Every entry in this file is a machine-learned estimate of what the listed functional would return, not a calculated or measured result. Some random noise has been added.

Method: surrogate HSE06; property: defect-pair binding energy; structure: Au occupying one Ga site and a single Ru atom replacing Ga on neighbouring sites in GaN (P63mc) (remark: all defects neutral); value: 1.2 eV.
In the surrogate HSE06 description of the Si monovacancy as a nearest neighbour of the Bi-on-Si substitution in orthorhombic Si2N2O, the neutral-state binding energy is 6.96 eV.
With the surrogate HSE06 functional, the binding energy (drop in energy from two distant neutral defects to one neutral pair) for the B-on-Si substitution immediately neighbouring a single As atom replacing N in β-Si3N4 works out to 2.21 eV.
The table lists the surrogate HSE06 binding energy (drop in energy from two distant neutral defects to one neutral pair) for one Zn atom in place of a host Mg atom directly beside a single Mg vacancy in rock-salt MgO as 0.64 eV.
Property: binding energy (drop in energy from two distant neutral defects to one neutral pair); system: a complex of the Ta_Si substitutional defect and substitutional Zn on the Si site at nearest-neighbour separation in HfSiO4; surrogate HSE06 value: 5.4 eV.
The surrogate HSE06 number for the binding energy (neutral pair relative to its separate neutral parts, positive if bound) of the nearest-neighbour pair of an added Ru atom on top of the layer and one Fe atom adsorbed on the sheet in monolayer MoTe2 is 1.0 eV.
If surrogate HSE06 is used for Bi substituting for O as a nearest neighbour of Pd substituting for Ge in GeO2 (P42/mnm), the resulting pair binding energy (neutral charge states, negative if unbound) is 2.84 eV.
The predicted pair binding energy for an extra Cl atom on the monolayer immediately neighbouring Na substituting for Mo in monolayer MoSe2 (remark: all defects neutral), using surrogate HSE06, is 0.8 eV.
[surrogate HSE06] The complex binding energy (sum of the two neutral formation energies minus that of the neutral pair) for a vacant S site in monolayer MoS2 after capturing an added Pt atom on top of the layer is 3.2 eV.
Turning to one Fe atom in an interstitial position immediately neighbouring F at an interstitial site in Al2O3 (C2/m), the surrogate HSE06 pair binding strength (energy by which the neutral pair lies below its separate neutral constituents) amounts to 5.3 eV.
Surrogate HSE06 predicts the pair stabilization energy (energy saved by combining two neutral defects into a neutral complex) for Cr substituting for Ti adjacent to one vanadium atom in an interstitial position in SrTiO3 to be 4.4 eV.
The predicted association energy (energy released on pairing, with all species neutral) for As on the O sublattice and the Cl_O substitutional defect on neighbouring sites in bixbyite Sc2O3, using surrogate HSE06, is 2.7 eV.
